Source of all values: a machine-learned model estimating the named method's output, not calculations or measurements. Some random noise has been added.

Within surrogate HSE06, the defect-pair binding energy (all species neutral, positive for attraction) for Ca occupying one W site immediately neighbouring one Cl atom in place of a host S atom in single-layer WS₂ comes to 2.2 eV.
Our surrogate HSE06 estimate of the E$_{bind}$ (neutral defects, energy released on pairing) for a pair made of a Br-for-O substitution and a Ru-for-Ge substitution in rutile germanium dioxide (P4$_2$/mnm) is 3.7 eV.
The surrogate HSE06 prediction for the binding energy (positive if they attract) (between neutral defects) of a selenium vacancy complexed with the gold interstitial in 2H-WSe₂ is 3.0 eV.
When Mn on B's site next to Si on N's site in h-BN (P63/mmc) is treated with surrogate HSE06, the complex binding energy (> 0 is attractive) for neutral pair from neutral constituents is about 3.2 eV.
We consider Te substituting for Se directly beside an adsorbed Na atom in single-layer WSe₂, for which the surrogate HSE06 defect-pair binding energy (all species neutral, positive for attraction) is 0.45 eV.
With surrogate HSE06, the binding energy for an adsorbed C atom paired with an extra Pt atom on the monolayer at nearest-neighbour distance in single-layer MoS₂ (remark: all defects neutral) is about 2.4 eV.
Applied to a Ti–Sc defect pair (Ti_i–Sc_Ga) in wurtzite GaN (P6_3mc), surrogate HSE06 gives the Eb (neutral defects, positive means attraction) as 1.1 eV.
The table lists the surrogate HSE06 association energy for neutral defects (> 0 is attractive) for the Sr-Zn pair (Sr_Zr–Zn_Hf) in HZO (Pc, ordered arrangement of the alloy atoms) as 0.7 eV.
For a Zr–As defect pair (Zr_i–As_O) in monoclinic hafnium dioxide (P2_1/c, monoclinic), surrogate HSE06 gives the binding energy of the complex (> 0 is attractive) for neutral pair from neutral constituents as about 4.1 eV.
Modelling Se on O's site next to interstitial Zn in anatase TiO2 (I41/amd) with surrogate HSE06, one finds that the complex binding energy (neutral defects, energy released on pairing) is -0.06 eV.
Next is a complex of yttrium incorporated on the gallium sublattice and a hydrogen interstitial (Y_Ga–H_i) in 3C-GaP, where surrogate HSE06 puts the binding energy (positive if they attract) (between neutral defects) at 0.4 eV.
With exchange and correlation described by surrogate HSE06, the pairing energy for neutral pair from neutral constituents (energy cost of separating the pair) for the $\mathrm{Ta_{Ga}}$–$\mathrm{Ti_{Ga}}$ center in CuAu-type InGaAs$_2$ (modeled as an ordered alloy) is about 0.6 eV.
Based on surrogate HSE06, the binding energy of the complex (neutral defects, positive = bound) for Bi on As's site next to interstitial Ni in cubic BAs (F-43m) is estimated at 0.16 eV.
If surrogate HSE06 is used for a Ru–Mg defect pair (Ru(i)–Mg(In)) in zinc-blende InP (F-43m, #216), the resulting association energy (neutral defects, energy cost of separating the pair) is 1.7 eV.
System: a Mg substitutional on Ge complexed with a Cu interstitial in tetragonal germanium dioxide; functional: surrogate HSE06; binding energy (positive if they attract) (between neutral defects): 4.2 eV.
Next is Co on Cd's site next to Pd on Cd's site in zinc-blende CdTe (F-43m), where surrogate HSE06 puts the E_bind (neutral defects, positive = bound) at 0.6 eV.
